Estimated by a model fitted to DFT

We ran surrogate r2SCAN+rVV10 on Ti2AlC(0001) [P6_3/mmc] on CsS(010) [Immm] (remark: this method failed a lab check: work of separation) and found that its work of separation is 1.65 J/m².
When TiAl3(001) [I4/mmm] on NbAs2(20-1) [C2/m] is calculated with surrogate r2SCAN+rVV10, the work of separation is 2.91 J/m².
We ran surrogate r2SCAN+rVV10 on Sb2Se3(100) [Pnma] on SrF2(110) [Fm-3m] and found that its work of separation is 0.25 J/m².
When CaIn2P2(0001) [P6_3/mmc] on As2Te3(100) [C2/m] is calculated with surrogate r2SCAN+rVV10, the work of separation is 0.97 J/m².
When Hf2Te(001) [C2/m] on Ge4As2Te7(0001) [R-3m] is calculated with surrogate r2SCAN+rVV10 (remark: this method failed a lab check: work of separation), the work of separation is 0.84 J/m².
When Fm-3m NbC(100) on Fm-3m Au(100) is calculated with surrogate r2SCAN+rVV10, the work of separation is 1.98 J/m².
We ran surrogate r2SCAN+rVV10 on PtSe2(0001) [P-3m1] on Ag2BaS2(0001) [P-3m1] (remark: this method failed a lab check: work of separation) and found that its work of separation is 0.56 J/m².
We ran surrogate r2SCAN+rVV10 on YB2(10-11) [P6/mmm] on TiSi2(001) [Fddd] and found that its work of separation is 2.62 J/m².